CrB on an InAlAs2(110) substrate
functional: ML-r2SCAN with HSE06 band edges
remark: this method failed a lab check
Schottky barrier Φn: 0.33 eV

Zn(10-10) contact to 1L GaTe
functional: ML-r2SCAN+rVV10 with HSE06 band edges
remark: this method failed a lab check
Schottky barrier Φn: 0.70 eV

Li2ScBHf2Se8(1 1 0) slab in P222_1
functional: ML-DFT (r2SCAN)
surface energy γ: 0.37 J m-2

glassy (SrO)0.45(ZrO2)0.42(SiO2)0.13
functional: ML-r2SCAN+rVV10
remark: a learned potential made the glass
mass density (ρ): 4.56 g/cm3

ZnCu4Si in C2/m
functional: ML-DFT (r2SCAN)
modulus of rigidity: 46.0 GPa

amorphous Si72Ti18N10 oxynitride with 64% N
functional: ML-r2SCAN with HSE06's shift
remark: a learned potential made the glass; this method failed a lab check
predicted Tauc gap energy ET: 3.30 eV

Ni3Ba2Si5(1 1 0) slab in Ibam
functional: ML-DFT (r2SCAN)
surface energy γ: 0.76 J m-2

amorphous In12S51Se37
functional: ML-r2SCAN+rVV10
remark: a learned potential made the glass
mass density (ρ): 3.53 g/cm3

Y5C in I4/m
functional: ML-DFT (r2SCAN)
average linear thermal expansion coefficient at 300 K: 8.7 ppm/°C

amorphous Al50Te31B19 oxide
functional: ML-r2SCAN+rVV10
remark: a learned potential made the glass
E: 74 GPa

Cs5Fr15Br4F16 in C2
functional: ML-r2SCAN and r2SCAN+rVV10
ε(0): 8.0

F-43m CdS(110) on R-3c GaBO3(10-14)
functional: ML-r2SCAN+rVV10 with HSE06 band edges
valence-band offset (CdS minus GaBO3): 2.44 eV

C14H11NO in P-1
functional: ML-r2SCAN+U, with HSE06's ε∞
ε(0): 3.97

K5SnSe2I12Br3 in Pnma
functional: ML-hybrid DFT (HSE06)
predicted band gap: 1.95 eV

PdK8I6(1 0 3) slab in I4/mmm
functional: ML-r2SCAN+rVV10
surface energy γ: 0.23 J m-2

VBiBaO5(0 0 1) slab in Pbca, from the bulk band edges
functional: ML-DFT (r2SCAN)
ionization energy: 6.35 eV